Estimates from a network trained on simulations for materials that may not exist (not simulated directly):

Within an ML model of the study of a defect (r2SCAN+rVV10, against HSE06's band edges), the point defect Hᵢ in scandium sesquitelluride [Fddd, No. 70] (remark: further charges may be stable) is found to have a defect formation energy at mid-gap under the most favorable growth conditions of 1.75 eV. Within ML-DFT (r2SCAN), crystalline WAlN₂ on amorphous HfSiO₄, with 7 O/nm² at the interface (remark: a learned potential made the glass; this method failed a lab check) is found to have an effective gate work function φm,eff of 5.06 eV.